Estimates, from a fitted model

ML-estimated static dielectric constant:
Pr2MnCoO6 is 18
Tl2CO3 is 15
LiTaZnO4 is 15
CuGeTeO6 [P312] is 11
RbEuCl3 is 6.3
Ba3Nb2CuO9 is 35
Ti0.21Hf0.79PbO3 is 120
Al0.91In0.09N is 10
RbGePO5 is 7.5
SbN is 28
DyPrO3 is 24
Ba3Ca2Ta4O15 is 35
Sc2K6Te3O12 is 10
O4PrTa is 22
Ce3Cu3Si2O13 is 13
Ba2Ca3Ta4O15 is 36
S0.4CO1.6 is 2.4
Ba6Zn3Si2C6O25 is 9
K0.85Cs0.15Br is 4.9
BeZnO2 is 8
TiNbAlO6 is 26
Y0.48Al0.52N [P63mc] is 16
V2InAg3O8 is 11
CoTeRu0.02Mo0.98O6 is 13